Estimated by a model fitted to DFT

## PtCoO2(0001) grown on NiAl(110)
surrogate r2SCAN+rVV10 results
work of separation: 5.59 J/m²

## TeO2(110) grown on NaHoS2(0001)
surrogate r2SCAN+rVV10 results
work of separation: 0.93 J/m²

## Nb2Se3(10-1) grown on Ba2ZnAs2(010)
surrogate r2SCAN+rVV10 results
remark: this method failed a lab check: work of separation
work of separation: 0.66 J/m²

## t-HfO2(100) grown on Ba2BiSbO6(11-20)
surrogate r2SCAN+rVV10 results
work of separation: 2.07 J/m²